Values estimated by a neural network for known or invented materials.

Within ML-r²SCAN+rVV10, the HgSiSbP (301) surface (I212121) is found to have a surface energy of 0.62 J/m².
The (110) surface of Ti3AlGa3B2AsRh6 (P4/mmm) was studied in ML-DFT-r2SCAN, where its surface energy equals 1.49 J/m².
the Ni9Co3FeGa3In6 (100) surface (F-43m) was studied in ML-DFT-r2SCAN, where its surface energy equals 1.53 J/m².
The (111) surface of Sr4Pd3Cu (P4bm) was studied in ML-DFT (LDA), where its surface energy equals 0.70 J/m².